According to ML-r²SCAN+rVV10 with HSE06 band edges, cubic ZnGa₂O₄(100) on top of cubic SrTiO₃(110) has a band offset VBM(ZnGa₂O₄) − VBM(SrTiO₃) of -0.88 eV.

According to ML-r²SCAN+rVV10 with HSE06 band edges, P41212 MgAs4(100) on F-43m BAs(110) has a band offset VBM(MgAs₄) − VBM(BAs) of -0.09 eV.

According to ML-r²SCAN+rVV10 with HSE06 band edges, orthorhombic MoO₃(100) on top of orthorhombic GeS(001) has a band offset VBM(MoO₃) − VBM(GeS) of -2.64 eV.

At the ML-r²SCAN+rVV10 with HSE06 band edges level, P63/mmc BN(0001) on P-3m1 Li2CeN2(0001) shows a band offset VBM(BN) − VBM(Li₂CeN₂) of -3.30 eV.